Crystal; Functional; Remark; Density [g/cm3]
Zn32Si18Te42S8 glass; ML-r2SCAN+rVV10; a learned potential made the glass; 4.64
49.3Ta2O5-50.7ZrO2 glass (mol%); ML-r2SCAN+rVV10; a learned potential made the glass; 7.04
amorphous Ge39Ti10Te30Se21; ML-r2SCAN+rVV10; a learned potential made the glass; 5.08
W44Si43Ba13 glass; ML-DFT (r2SCAN); a learned potential made the glass; 9.33